tetragonal ordered TlSb₀.₅P₀.₅ (No. 122), neutral vacant Sb site, μ_Sb at the Sb-rich limit by ML-r2SCAN+rVV10 => defect formation energy 1.25 eV
Sr2B2N3I (P21), neutral N vacancy, N-rich by ML-r2SCAN => defect formation energy 4.64 eV
hexagonal AlPt₂Au (No. 194), neutral vacant Pt site, μ_Pt at the Pt-rich limit by ML-r2SCAN => defect formation energy 1.05 eV
Mg2ZnO3 (C2/c), neutral Zn vacancy, Zn-rich by ML-r2SCAN => defect formation energy 5.58 eV